Estimates from a network trained on simulations for possibly hypothetical materials

When PtIn2 (space group P-6) is calculated with ML-r2SCAN, quasi-harmonic to first order, the mean linear thermal expansion at 300 K by r2SCAN is 13.6 10⁻⁶/K.
When V2Ga5 on diamond(001) is calculated with ML-r2SCAN with HSE06 band edges (remark: this method failed a lab check), the electron barrier is 4.16 eV.
When non-crystalline Zr<sub>0.82</sub>Co<sub>0.18</sub> is calculated with ML-r²SCAN (remark: a learned potential made the glass), the density is 6.84 g/cm³.
When the (010) surface of PdGe4 (space group Ccce) is calculated with ML-r²SCAN, the surface energy is 0.69 J/m2.